Machine-learning estimates, not calculations

4H-silicon carbide, Te_C-B_Si | ML-predicted HSE | binding energy Eb (positive means attraction) for Fermi energy at the conduction band edge 1.49 eV
monoclinic HfO2 in P21/c, La on Hf's site next to Se on O's site | estimated HSE | binding energy Eb (positive means attraction) for (La_Hf–Se_O)[−] from La_Hf[−] + Se_O[0] 0.4 eV